| crystal | symmetry | theory | G [GPa] |
|---|---|---|---|
| BiInO3 | P2/c, #13 | ML-r²SCAN | 38 |
| Al2MgSe4 | Fd-3m, #227 | ML-r2SCAN+rVV10 | 29 |
| Rb16TaNb7F56 | C2/m | ML-r²SCAN | 9 |
| ScTiAl3Cr2Co | P63mc, #186 | ML-r²SCAN | 77 |
| Lu2AuGe4 | Cmcm | ML-LDA | 49 |
| Li2Pd2Mg | P4/mbm, #127 | ML-r²SCAN | 28 |
| LiHgAsSe4 | I-4 | ML-r2SCAN+rVV10 | 12 |
| AgZnGa2 | P312, #149 | ML-r²SCAN | 22 |